Machine-learning estimates, not calculations

| formula | theory | W_sep [J/m²] |
|---|---|---|
| rhombohedral BaTiO₃(11-20) on top of YScO₃(100) | estimated r2SCAN+rVV10 | 2.68 |
| Fm-3m Rh(110) on Cmcm TaB(001) | estimated r2SCAN+rVV10 | 5.77 |